{"formula": "orthorhombic C14H12InN5O8 (120)", "sg": "Aea2, No. 41", "case": "from the bulk band edges", "xc": "ML-DFT-HSE06", "ionization potential (IP) [eV]": 7.2}
{"formula": "monoclinic PdHgP2O7", "sg": "C2/c, No. 15", "case": "carriers: both", "xc": "ML-HSE06 with spin-orbit coupling where it matters", "electron band mass [mₑ]": 1.5}
{"formula": "interface between Cu3Au(111) and Zr-terminated ZrB2(0001)", "xc": "ML-r2SCAN+rVV10", "remark": "this method failed a lab check", "ideal work of separation [J/m²]": 4.0}
{"formula": "orthorhombic Sn2SrO5", "sg": "P2_12_12_1, No. 19", "case": "temperature: 300", "xc": "ML-DFT-r2SCAN", "isotopically pure average lattice thermal conductivity at 300 K (r2SCAN, BTE) [W/mK]": 2.6}